# Learned estimates of DFT results for possibly hypothetical materials

According to ML-HSE06, Cs2PbS2O6Cl2 (#141) has an ion-clamped dielectric constant of 2.81.
At the ML-r2SCAN level, Bi3Li3Te2O12 (#230) shows a high-frequency dielectric constant ε_∞ (r2SCAN) of 4.58.
At the ML-HSE06 level, La2GeTe2S2 (#11) shows an ion-clamped dielectric constant of 9.7.
At the ML-HSE06, on the structure from r2SCAN+U level, Ge3MnFe8O16 (#115) shows an ion-clamped dielectric constant of 4.38.
According to ML-HSE06, Be2TeS (P-4m2) has an ion-clamped dielectric constant of 5.91.
At the ML-HSE06 level, WScSr2O6 (#12) shows an ion-clamped dielectric constant of 4.69.
At the ML-HSE06 level, AgNiS2O8 (#58) shows an ion-clamped dielectric constant of 4.28.
At the ML-HSE06 level, ZrCdRbF7 (#63) shows an ion-clamped dielectric constant of 2.19.
According to ML-r2SCAN and r2SCAN+rVV10, Ga2S3 (#8) has an ion-clamped dielectric constant of 5.37.
At the ML-r2SCAN level, Ga4P2Se2S15 (#12) shows a high-frequency dielectric constant ε_∞ (r2SCAN) of 5.38.
According to ML-HSE06, Cd2K2AsI3 (#115) has an ion-clamped dielectric constant of 4.56.
According to ML-r2SCAN, GaHgYTe4 (#82) has a high-frequency dielectric constant ε_∞ (r2SCAN) of 9.4.
At the ML-HSE06 level, Al6Cd4O12S (#217) shows an ion-clamped dielectric constant of 2.94.
At the ML-HSE06 level, SrAl4O7 (C2/c) shows an ion-clamped dielectric constant of 2.61.
According to ML-HSE06, on the structure from r2SCAN, WLiNaO4 (#91) has an ion-clamped dielectric constant of 2.84.
According to ML-r2SCAN, AgPO3NH3 (R-3) has an ion-clamped dielectric constant of 2.89.
According to ML-r2SCAN, GaBiSrO6 (#62) has an ion-clamped dielectric constant of 4.27.
According to ML-r2SCAN+U and HSE06, Sr2Mg2TiVP4O16 (P1) has an ion-clamped dielectric constant of 2.84.
At the ML-HSE06 level, BiIrZr (#216) shows an ion-clamped dielectric constant of 16.4.
According to ML-HSE06, AgRbCl6 (#166) has an ion-clamped dielectric constant of 4.18.
At the ML-HSE06 level, Bi2S3 (#11) shows an ion-clamped dielectric constant of 10.3.
At the ML-HSE06 level, BiCl4 (I4/mmm) shows an ion-clamped dielectric constant of 4.08.
At the ML-r2SCAN level, BiTaTe2S3Cl2O3 (#12) shows an ion-clamped dielectric constant of 7.17.
At the ML-r2SCAN and r2SCAN+rVV10 level, ZnPFS2 (#12) shows an ion-clamped dielectric constant of 4.87.
According to ML-r2SCAN, SrBr2O6 (#9) has an ion-clamped dielectric constant of 2.90.
According to ML-r2SCAN, BePb2S3 (#164) has a high-frequency dielectric constant ε_∞ (r2SCAN) of 9.5.
According to ML-HSE06, Pb4In2Sr2O13 (#12) has an ion-clamped dielectric constant of 4.09.
At the ML-HSE06 level, Ce4N2Te3 (#62) shows an ion-clamped dielectric constant of 8.2.
At the ML-r2SCAN level, RaVO2(AsO4) (P21/c) shows an ion-clamped dielectric constant of 3.60.
At the ML-r2SCAN and r2SCAN+rVV10 level, Cs4HgSb2 (R-3m) shows an ion-clamped dielectric constant of 5.10.
According to ML-r2SCAN, ScSbS3 (R-3) has a high-frequency dielectric constant ε_∞ (r2SCAN) of 9.5.
According to ML-r2SCAN, BiBSO (#2) has an ion-clamped dielectric constant of 9.1.